Surrogate-model predictions

SiC (space group P63mc), As migration by the vacancy mechanism, 4H, on Si's site, paired with a vacancy of Si, charge 0 | ML-predicted HSE06 | migration barrier: 5.11 eV